Machine-learning estimates, not calculations

At the estimated r²SCAN+rVV10 level, a CuPd(110) coating on SrMoO4(001) (remark: this method failed a lab check: a work of adhesion's change between two substrates) shows a work of separation of 0.76 J/m².

At the estimated r²SCAN+rVV10 level, the Mo2N(101)/RbCaF3(110) interface (remark: this method failed a lab check: work of separation) shows a work of separation of 1.02 J/m².

According to estimated r²SCAN+rVV10, Cmcm TaB(010) on Cmcm ZrSi2(010) has a work of separation of 4.83 J/m².

At the estimated r²SCAN+rVV10 level, the Ba2ZnAs2(010)/BaSe(100) interface shows a work of separation of 0.82 J/m².

According to estimated r²SCAN+rVV10, the Ru(10-11)/Y2BiO2(001) interface has a work of separation of 3.18 J/m².

According to estimated r²SCAN+rVV10, Pnnm Ti2Se(010) on P63mc CdBr2(0001) [4H polytype] (remark: this method failed a lab check: work of separation) has a work of separation of 0.87 J/m².

At the estimated r²SCAN+rVV10 level, Pm-3m NbIr3(110) on P42/mnm MoO2(101) shows a work of separation of 3.29 J/m².

At the estimated r²SCAN+rVV10 level, the TaB(010)/RbAgO(110) interface (remark: this method failed a lab check: work of separation) shows a work of separation of 2.42 J/m².

According to estimated r²SCAN+rVV10, Pbcn MgTe2O5(001) on R3m GeTe(11-20) has a work of separation of 0.35 J/m².

According to estimated r²SCAN+rVV10, Fm-3m Th(100) on Pa-3 MgTe2(100) (remark: this method failed a lab check: work of separation) has a work of separation of 2.2 J/m².

At the estimated r²SCAN+rVV10 level, the RuAs2(101)/LiI(100) interface shows a work of separation of 0.44 J/m².

According to estimated r²SCAN+rVV10, the Ta2C(10-10)/YP(100) interface has a work of separation of 2.87 J/m².

According to estimated r²SCAN+rVV10, the Bi4Si3O12(100)/LiCl(100) interface has a work of separation of 0.55 J/m².

According to estimated r²SCAN+rVV10, the SrAgP(10-12)/PbCl2(001) interface has a work of separation of 0.88 J/m².

According to estimated r²SCAN+rVV10, the ZrRh3(100)/AlP(110) interface (remark: this method failed a lab check: work of separation) has a work of separation of 3.88 J/m².

At the estimated r²SCAN+rVV10 level, the hexagonal Co(10-10)/ε-GaSe(0001) interface (remark: this method failed a lab check: work of separation) shows a work of separation of 0.63 J/m².

At the estimated r²SCAN+rVV10 level, the LuMg(100)/Ca3Ti2O7(100) interface (remark: this method failed a lab check: work of separation) shows a work of separation of 2.56 J/m².

At the estimated r²SCAN+rVV10 level, the ZrTe2(0001)/Be(0001) interface shows a work of separation of 0.39 J/m².

At the estimated r²SCAN+rVV10 level, the TaN(10-10) (P-62m)/Sr2B2O5(100) interface (remark: this method failed a lab check: work of separation) shows a work of separation of 1.82 J/m².

At the estimated r²SCAN+rVV10 level, the ThIr5(0001)/CoSn2(110) interface shows a work of separation of 4.2 J/m².

According to estimated r²SCAN+rVV10, P63/mmc Ti2GaN(0001) on P63mc GaN(10-10) (remark: this method failed a lab check: work of separation) has a work of separation of 3.4 J/m².

According to estimated r²SCAN+rVV10, the Ni3S2(21-31)/Gd2BiO2(103) interface has a work of separation of 1.45 J/m².

At the estimated r²SCAN+rVV10 level, the CdF2(110)/Gd3NbO7(100) interface shows a work of separation of 2.1 J/m².

At the estimated r²SCAN+rVV10 level, the WN(10-12)/MoP(0001) interface shows a work of separation of 5.8 J/m².